Estimates for ideal, clean interfaces

When Pm-3m ruthenium aluminide (110)/Fm-3m platinum(100) is calculated with surrogate r2SCAN+rVV10, the work per unit area to separate the interface into two free surfaces is 4.71 J m-2.